Y3NpAg4PtRh4 (space group P-1), (10-1) surface by ML-r2SCAN => E_surf 1.3 J m-2
IrAs3 (110)/ZrS3 (001) heterostructure by ML-r2SCAN+rVV10 with HSE06 band edges => VBM of IrAs3 relative to ZrS3 2.0 eV
ScBi2O4 (space group P-1) by ML-r2SCAN+rVV10 => elastic shear modulus 30 GPa
BiHfTaO6 (space group Pna21), at 300 K by ML-r2SCAN => κ_lat without phonon-isotope scattering 2.2 W/m-K
amorphous Co71B20Fe9 by ML-r2SCAN (remark: a learned potential made the glass; the modulus is about 15% above a fully relaxed glass's) => modulus of elasticity in tension 179 GPa
Mg5Pt4Ag (space group P4/mmm) by ML-r2SCAN => formation energy from the elements -0.8 eV atom⁻¹
W (space group Pm-3n), dilute Co solute by ML-r2SCAN => solution energy relative to the elemental solute 0.8 eV
Sc4Ag4SbTeAu2 (space group P-6m2) by ML-HSE06 => predicted bandgap 0.0 eV
Ba3In2O6 (space group I4/mmm), Ca at the Ba position (CaBa) by ML-HSE06 (remark: further charges may be stable) => donor level (0/1+) above E_v 0.2 eV
Sc10Si3Al3 (space group P-62m) by ML-r2SCAN, quasi-harmonic to first order => r2SCAN-calculated average linear thermal expansivity at T = 300 K 10 10⁻⁶/K
Ba5Ta2O10 (space group C2) by ML-r2SCAN (remark: without LO-TO splitting) => highest optical phonon frequency at Γ 790 1/cm
melt-quenched amorphous S0.35Te0.27Sb0.21Fe0.17 by ML-r2SCAN+rVV10 (remark: a learned potential made the glass) => formation energy per atom -0.2 eV atom⁻¹
Li3Y5Se6S3 (space group P2_1) by ML-r2SCAN => high-frequency dielectric constant 5.9
Y8C3NS4 (space group R-3m), (0001) surface by ML-r2SCAN => E_vac − E_F 4.5 eV
melt-quenched amorphous Si0.38Sr0.36Mg0.17La0.09O1.43 by ML-r2SCAN (remark: a learned potential made the glass) => formation energy per atom -3.2 eV atom⁻¹
Cs2Mg3Se4S (space group P31m), P at the S position (PS) by ML-r2SCAN with HSE06 band edges (remark: further charges may be stable) => donor level (0/1+) above E_v 0.5 eV
Si10H5ClO3 (space group P-1) by ML-r2SCAN+rVV10 => formation energy from the elements -0.7 eV atom⁻¹
Sc3Au on amorphous Al2O3 by ML-r2SCAN (remark: a learned potential made the glass) => work of separation with slabs frozen at the interface geometry 3.8 J m-2
I4/mmm WSi2(110) on Fd-3m ZnAl2O4(110) by ML-r2SCAN+rVV10 with HSE06 band edges (remark: this method failed a lab check) => barrier height Φ_Bn 2.4 eV
amorphous Ge47Cu25Ti28 by ML-r2SCAN (remark: a learned potential made the glass) => ρ 6.4 g/cc
In0.625Al0.375As/In0.875Al0.125P0.8125Sb0.1875 heterojunction, coherently strained to (001)-oriented InP by ML-HSE06 + spin-orbit coupling (remark: this method failed a lab check) => CBM of In0.875Al0.125P0.8125Sb0.1875 relative to In0.625Al0.375As 0.0 eV
Tb2RuZn2 (space group C2/m), (010) surface plane by an ML model of the study of adsorption in HSE06 (starting from r2SCAN's structures) => adsorption energy E_ads of S at the HSE06 level -3.0 eV
melt-quenched amorphous Ta0.48Hf0.43Ga0.09O2.19 by ML-r2SCAN with HSE06's shift (remark: a learned potential made the glass; this method failed a lab check) => predicted optical band gap E_g from the Tauc plot 4.8 eV
Cs4PtTe (space group P4/mmm) by ML-r2SCAN => bulk modulus B 12 GPa